ML-r²SCAN predicts that GaZrCa2 [Fm-3m] has a bulk modulus of 44 GPa.

ML-r²SCAN+rVV10 gives IrPb15Se24 [P1] a bulk modulus of 32 GPa.